Learned estimates of DFT results for possibly hypothetical materials (not calculations).

ML-r²SCAN run on NiV₂₄W₇ in Fmmm finished: shear elastic modulus = 59 GPa
ML-r²SCAN run on CaCu₂Te₂ in R3̄m finished: shear elastic modulus = 24 GPa
ML-r²SCAN run on Sc₄Ru₃In in P6̄m2 finished: shear elastic modulus = 48 GPa
ML-r²SCAN+rVV10 run on Sr₃CaY₃Se₈ in R3̄m finished: shear elastic modulus = 35 GPa
ML-r²SCAN run on ScRu₂FeSi in P4/mmm finished: shear elastic modulus = 89 GPa
ML-r²SCAN+rVV10 run on NbTeO in Pnnm finished: shear elastic modulus = 31 GPa
ML-r²SCAN+U run on MgPtAs2O8 in C2/m finished: shear elastic modulus = 53 GPa
ML-r²SCAN run on Ba₂Co₃Ir₂B₄ in Cmmm finished: shear elastic modulus = 70 GPa